Estimated by a model fitted to DFT

Within surrogate DFT-HSE06, a defect pair of selenium substituting for silicon and sodium in an interstitial position in 4H-SiC is found to have a binding energy for neutral defects (> 0 is attractive) of 0.69 eV.